Estimated by a model fitted to DFT

Q: What does surrogate r2SCAN+rVV10 give for Fd-3m ScNi2(111) on P-62m CaAgP(10-10) (remark: this method failed a lab check: work of separation)?
A: The work of separation is 2.74 J/m².

Task: estimate the surrogate r2SCAN+rVV10 result for R-3m Bi3Se4(0001) on Pm-3m NdB6(111).
Answer: work of separation 0.61 J/m²

Q: What does surrogate r2SCAN+rVV10 give for the YGe3(010)/Na2O(111) interface (remark: this method failed a lab check: work of separation)?
A: The work of separation is 0.67 J/m².

Task: estimate the surrogate r2SCAN+rVV10 result for the LaH2(110)/ThO2(111) interface (remark: this method failed a lab check: work of separation).
Answer: work of separation 0.78 J/m²